AlRhSi₂ (#26) was studied in ML-r²SCAN, where its minimum plasma frequency equals 2.82 eV.

CaAsIn (P-62m) was studied in ML-r²SCAN, where its plasmonic FOM (−Re ε/Im ε) at 633 nm equals 0.03.

LaCeMg₃Zn₁₁Sn₂ (#119) was studied in ML-r²SCAN, where its D(EF) with spin-orbit interaction equals 0.328 per eV per atom.

Within ML-r²SCAN, Zr₁₆B₈Sb₇As (#2) is found to have a largest principal plasma frequency of 2.95 eV.